CaGa3CoO8 (space group R-3) / ML-r²SCAN+U / predicted band gap volume deformation potential: 0.79 eV
HZnRhF6 (space group P1) / ML-r²SCAN / largest gap in the vibrational density of states (VDOS): 1216 1/cm
Hf4PdC3F5 (space group P-3m1) / ML-r²SCAN / F_vib including zero-point energy at 200 K: 43.2 meV per atom
KVP2Se7 (space group C2), (001) facet / ML-r²SCAN / predicted E_gap at the surface: 0.69 eV
Na2CrO4 (space group Fddd) / ML-HSE06 / predicted E_g (with SOC): 4.16 eV
Ba5Er8Cd4O21 (space group Pmm2) / ML-r²SCAN / highest zone-center longitudinal optical phonon frequency: 650 1/cm
Sr3Zn2P4 (space group C2/m) / ML-r²SCAN+rVV10 / elastic constant C44: 37.9 GPa
BAl3Sb4 (space group P-43m), neutral B vacancy, B-rich / ML-r²SCAN+rVV10 / defect formation energy (no ionic relaxation): 1.47 eV
MgF2 (space group Fm-3m), Li-on-Mg substitution / ML-r²SCAN with HSE06 band edges (remark: further charges may be stable) / E_CBM - E(0/1−): 6.90 eV
Mn25Al4 (space group I-43m) / ML-r²SCAN / magnetisation μ_0M: 0.043 T
La2Pd4AlSi3 (space group P-4m2) / ML-r²SCAN / unscreened intraband plasma energy: 4.28 eV
NbRhZn (space group Imma) / ML-r²SCAN / magnetization M: 0.002 μB per atom